| Compound | Symmetry | System | Functional | Direction-averaged surface stress (tensile positive) [N/m] |
|---|---|---|---|---|
| Ra3SrPo4 | Cmmm | (021) surface | ML-r²SCAN+rVV10 | 0.32 |
| InSc3N4 | Pmn2_1, #31 | (110) surface plane | ML-r2SCAN | 0.12 |